hexagonal Cu<sub>3</sub>In<sub>2</sub>Sn (P6/mmm); ML-DFT-r2SCAN; estimated energy band gap: 0.00 eV
Au2ZnSiSe2S2 (C2), Se vacancy, in the growth that favours it most; ML-r²SCAN with HSE06 band edges (remark: further charges may be stable); formation energy ΔE<sub>f</sub> with the Fermi level at the center of the bandgap: 1.77 eV
I4/mmm Pt2Si(101) on Fm-3m TiN(100), fit 2; ML-r²SCAN+rVV10 (remark: this method failed a lab check); work per unit area to separate the interface into two free surfaces: 1.67 J m⁻²
melt-quenched amorphous Ga<sub>12</sub>Ge<sub>25</sub>Se<sub>63</sub> (at.%); ML-r²SCAN+D3 (remark: a learned potential made the glass); estimated electronic gap not counting tail states: 1.62 eV
SnO(001) (P4/nmm) deposited on TaN(100) (Fm-3m); ML-r²SCAN+rVV10 (remark: this method failed a lab check); work per unit area to separate the interface into two free surfaces: 0.88 J m⁻²
melt-quenched amorphous (Al<sub>2</sub>O<sub>3</sub>)<sub>0.683</sub>(B<sub>2</sub>O<sub>3</sub>)<sub>0.24</sub>(MgO)<sub>0.077</sub>; ML-DFT-r2SCAN (remark: a learned potential made the glass); ε(0): 7.30
IrF<sub>3</sub>(0001) (R-3c) on a PbTe(111) (Fm-3m) substrate, lattice match 3; ML-r²SCAN+rVV10 with HSE06 band edges; E<sub>v</sub>(IrF<sub>3</sub>) - E<sub>v</sub>(PbTe): -0.77 eV
monoclinic Zr<sub>15</sub>CuGe<sub>16</sub> (Cm); ML-DFT-PBEsol; E<sub>form</sub>: -0.81 eV atom⁻¹